Estimates, from a fitted model

For each compound: ML-estimated volume per atom [Å³]; ML-estimated Young modulus [gigapascals]; ML-estimated enthalpy of formation ΔH_f [eV atom⁻¹]
Ca₀.₁₃Sr₀.₈₇TiGeO₅ 12.72 130 -2.88
N₂TeSeSBr₂ 25.8 18 0.13
NdEuSiO5 13.18 160 -3.55
ZrCoSe₃ 20.9 67 -1.01
Ge2S3P4 23.0 35 -0.24
GdSn₂₀Cr₂ 25.1 67 -0.13
Fe₂H₁₆S₃O₂₀ 9.39 44 -1.26
AlIn₂Te₂BrCl₄ 31.3 21 -1.13
BaOs₂ 21.6 90 0.20
RbMnC₃S₃ 21.7 24 -0.31
K₂NbAgSe₄ 30.4 20 -0.98
K2YbFeSi4O12 14.05 100 -2.94
C₅H₁₁BrCl₂O 11.23 12 -0.30
FePbAu 18.99 66 0.08
Pr₃SiSe₂As₃ 24.8 90 -1.48
CdPbN₂ 16.56 100 0.38
La₂Tc₂O₇ [Fd-3m] 12.96 190 -2.75
Li₆SeIrO₈ 9.24 110 -1.77
Cu0.29Zn1.71P2O7 11.55 100 -2.28
K₅Na₃Fe₃GeAs₆ 26.2 36 -0.49
Eu₄Ir₃ 25.2 68 -0.47
LiSi₂H₃O₆ 10.26 62 -2.29
LiAsPd₂O₄ 12.96 67 -1.26
Mn3Cd(SbO2)8 15.94 55 -1.60